Estimates, from a fitted model

Columns: ML-estimated thermal conductivity [W/(cm K)]; ML-estimated bulk modulus B [GPa]; ML-estimated Debye temperature [K]
Re3Se4I: 0.0130 23.5 146
InAsS4: 0.0206 20.7 203
Mo0.85Co0.15S2: 0.158 70 337
MgO3Zr: 0.073 161 624
CaGaSbS5: 0.0113 33.7 257
Rb2GeC3O9: 0.0147 46.1 371
CdGa2SnS6: 0.0149 36.8 246
NaMo2LuO8: 0.0281 90 333
(NF4)2GeCl6: 0.0104 7.5 160
Y0.06La5.94Ti3S14: 0.0096 77 324
NaSb9Te5Se9: 0.0063 38.8 181
CsVO2: 0.0305 52 256
HfNbAs: 0.120 161 329
Li2SnWO6 [R3, No. 146]: 0.0377 114 468
Ti3FeS6: 0.0228 76 419
RbGd(TeO4)2: 0.0266 71 302
Cl0.5O0.5: 0.0228 6.7 151
La3Al5O12: 0.068 154 576
Ga0.6B0.4N: 0.201 224 758
Cr3Co2As8: 0.0327 106 351
Ba3Zr2Se7: 0.0069 56 224
RbCr3Cl10: 0.0127 19.2 228
Mg3Ge2Te6: 0.0136 31.3 184
LiLu(WO4)2: 0.0305 121 328